Rough figures, taken from calculations and perturbed at random

1. Si-I, $\mathrm{O_{i}}$-$\mathrm{Au_{Si}}$: approximate HSE06 hybrid DFT binding energy of the complex (> 0 is attractive) for $\mathrm{Au_{Si}}$[−] + $\mathrm{O_{i}}$[0] → ($\mathrm{Au_{Si}}$–$\mathrm{O_{i}}$)[−] 0.69 eV